Estimates, from a fitted model

Each compound, then its ML-estimated highest phonon frequency [cm⁻¹]
CaMg0.7Fe0.3SiO4 994
PbS2 [Pa-3] 467
TaSi₁.₂₅Ge₀.₇₅ [P6₂22, #180] 386
Fe₂ErPb₂RuO₈ 704
Ag3Lu2(VS4)3 431
ordered Al₀.₁₂₅Ga₀.₈₇₅As 358
Ba0.24Eu0.76TiO3 663
Ba₀.₆₇Sr₀.₃₃LiF₃ 437